# Machine-learning estimates for possibly hypothetical materials

Calculations on CrN2 (P-6m2) with ML-r2SCANh yield an εs of 18.3.
With ML-r2SCAN and r2SCAN+rVV10, we obtain for Ag3AsSe3W (R3m) an εs of 6.6.